Output of a DFT surrogate (not calculations).

InCl3 bilayer (space group No. 12)
functional: ML-r2SCAN+rVV10
remark: this method failed a lab check
work of separation: 0.170 J/m²

bilayer ScTe2S
functional: ML-r2SCAN+rVV10
remark: this method failed a lab check
work of separation: 0.386 J/m²

bilayer of SbSe3
functional: ML-r2SCAN+rVV10
remark: this method failed a lab check
work of separation: 0.317 J/m²

bilayer of Mn2SbTe2
functional: ML-r2SCAN+rVV10
remark: this method failed a lab check
work of separation: 0.441 J/m²